compound & symmetry & functional & result \\
\hline
KCaBiBr6 & P312 & ML-DFT-HSE06 & estimated minimum direct band gap with spin-orbit coupling 3.3 eV \\
F2Ga4Sr2V3 & I4/mmm & ML-r2SCAN+rVV10 & reflectance at the dip 41 % \\